Estimated by a model fitted to DFT

1. cubic Mg2Si(110) covered by cubic TiRe(100): estimated r²SCAN+rVV10 (remark: this method failed a lab check: work of separation) work of separation per unit area 3.08 J m⁻²
2. Sr(111) on NiSi(011): estimated r²SCAN+rVV10 (remark: this method has passed no lab check, and failed one on pairs that react) interface separation energy 2.23 J m⁻²
3. hexagonal Ti(10-10) covered by tetragonal TaAs(103): estimated r²SCAN+rVV10 work of separation per unit area 3.69 J m⁻²
4. trigonal Ti6O(0001) covered by orthorhombic TiGe2(010): estimated r²SCAN+rVV10 work of separation per unit area 3.91 J m⁻²
5. hexagonal WB2(0001) covered by cubic LuRh2(100): estimated r²SCAN+rVV10 work of separation per unit area 4.58 J m⁻²
6. rhombohedral Mo3Te4(01-12) covered by cubic YAg(110): estimated r²SCAN+rVV10 work of separation per unit area 1.57 J m⁻²
7. rhombohedral LiCoO2(0001) covered by rhombohedral Al6Ge5(10-11): estimated r²SCAN+rVV10 work of separation per unit area 0.68 J m⁻²
8. tetragonal Dy2O2Te(101) covered by monoclinic As2Se3(010): estimated r²SCAN+rVV10 work of separation per unit area 0.49 J m⁻²
9. hexagonal Nb3S4(10-10) covered by cubic Al(110): estimated r²SCAN+rVV10 work of separation per unit area 1.6 J m⁻²
10. cubic GaP(110) covered by cubic Na2S(110): estimated r²SCAN+rVV10 work of separation per unit area 0.6 J m⁻²
11. monoclinic AlNbO4(001) covered by hexagonal ScTe(10-10): estimated r²SCAN+rVV10 (remark: this method failed a lab check: work of separation) work of separation per unit area 0.22 J m⁻²
12. tetragonal TaO2(101) covered by cubic NdHg(110): estimated r²SCAN+rVV10 work of separation per unit area 1.99 J m⁻²
13. P6322 Ni3N(0001) on I4/mmm Pa(101): estimated r²SCAN+rVV10 work of separation per unit area 6.45 J m⁻²
14. cubic Cu3VS4(110) covered by cubic MgSc2S4(110): estimated r²SCAN+rVV10 work of separation per unit area 1.35 J m⁻²
15. tetragonal Co2B(101) covered by cubic HfC(100): estimated r²SCAN+rVV10 work of separation per unit area 3.5 J m⁻²
16. P42/n Zr3Ge(100) on P63/mmc Zr(0001): estimated r²SCAN+rVV10 work of separation per unit area 3.34 J m⁻²
17. rhombohedral PdCoO2(0001) covered by orthorhombic Fe3Al2Si4(010): estimated r²SCAN+rVV10 work of separation per unit area 5.19 J m⁻²
18. Pm-3m SmRh(111) on F-43m NbRuSb(110): estimated r²SCAN+rVV10 (remark: this method failed a lab check: work of separation) work of separation per unit area 3.07 J m⁻²
19. cubic Lu2Ti2O7(100) covered by tetragonal In(001): estimated r²SCAN+rVV10 (remark: this method failed a lab check: work of separation) work of separation per unit area 0.72 J m⁻²
20. cubic KCl(100) covered by tetragonal In(101): estimated r²SCAN+rVV10 (remark: this method failed a lab check: work of separation) work of separation per unit area 0.24 J m⁻²
21. Au(111) on MoC(10−11): estimated r²SCAN+rVV10 (remark: this method has passed no lab check, and failed one on pairs that react) interface separation energy 2.71 J m⁻²
22. orthorhombic In4Te3(010) covered by cubic PbSe(110): estimated r²SCAN+rVV10 work of separation per unit area 0.45 J m⁻²
23. cubic SnTe(100) covered by cubic ZrC(100): estimated r²SCAN+rVV10 (remark: this method failed a lab check: work of separation) work of separation per unit area 0.95 J m⁻²
24. orthorhombic Sr3Sn2O7(100) covered by tetragonal Zn3P2(001): estimated r²SCAN+rVV10 work of separation per unit area 1.05 J m⁻²
25. C2/c Pd5B2(100) on C2/m CoGe(100): estimated r²SCAN+rVV10 work of separation per unit area 3.05 J m⁻²
26. hexagonal MgB2(10-10) covered by cubic Ir2P(111): estimated r²SCAN+rVV10 work of separation per unit area 4.13 J m⁻²
27. cubic Au(100) covered by hexagonal Hf3Al3C5(0001): estimated r²SCAN+rVV10 work of separation per unit area 3.28 J m⁻²
28. monoclinic CuAl(001) covered by orthorhombic NiB(010): estimated r²SCAN+rVV10 work of separation per unit area 3.6 J m⁻²
29. triclinic CaGe2O5(100) covered by orthorhombic YSi(010): estimated r²SCAN+rVV10 (remark: this method failed a lab check: work of separation) work of separation per unit area 2.36 J m⁻²
30. P-6m2 NbN(10-10) on Fm-3m NiSi2(110): estimated r²SCAN+rVV10 work of separation per unit area 1.59 J m⁻²
31. I4/mcm Pt3Ge(101) on P42/mnm ZnF2(101): estimated r²SCAN+rVV10 (remark: this method failed a lab check: work of separation) work of separation per unit area 0.75 J m⁻²
32. cubic HfO2(111) covered by SiC(111)B [F-43m]: estimated r²SCAN+rVV10 work of separation per unit area 1.94 J m⁻²